To the reader: each result here is what a machine-learned model estimates the named functional would give, not a calculation or measurement. Some random noise has been added.

For the relaxed separation work for bismuth(0001) bonded to V-terminated 211 MAX-type vanadium aluminum carbide (0001) with S at a coverage of 0.57 ML in between (remark: not checked against measurements), the surrogate r2SCAN meta-GGA value is about 0.86 J/m^2.
The surrogate r2SCAN meta-GGA number for the segregation energy (minimum dopant energy over interface sites minus its energy within the semiconductor) of an interface between Rh2Si and silicon(110) containing the Na_i defect (remark: an idealized interface) is -1.45 eV.
With surrogate HSE06 hybrid DFT, the total binding energy for a vacancy with three Be and one Zn on neighbouring lattice sites in diamond cubic Si (No. 227) (remark: all defects neutral) is 6.2 eV.
For α-Ge containing the Zr interstitial attached to a vacancy decorated with one Sn on adjacent substitutional sites, the surrogate HSE06 hybrid DFT interstitial binding energy (relative to the existing neutral cluster and a distant neutral interstitial, positive if bound) is 2.4 eV.
In the case of Hf at a substitutional site neighboring Nb in an interstitial position in diamond-cubic Ge, the binding energy E_b for neutral pair from neutral constituents (positive = bound) from surrogate HSE06 hybrid DFT is 1.6 eV.
Modelling V_O-Cl_O in wurtzite beryllium monoxide (P6_3mc, no. 186) with surrogate HSE06 hybrid DFT, one finds that the association energy (neutral defects, energy cost of separating the pair) is about -0.13 eV.
Applied to 1L molybdenum disulfide with Ag substituting for Mo sitting right next to the Br_S substitutional defect (remark: all defects neutral), surrogate HSE06 hybrid DFT gives the defect-defect binding energy as 2.43 eV.
Question: For the O interstitial sitting between the a-In0.8Nb0.2O1.7 film and the silicon(001) surface (remark: an idealized interface; a learned potential made the glass), what is the segregation energy per dopant atom in surrogate r2SCAN meta-GGA? Answer: -2.0 eV.
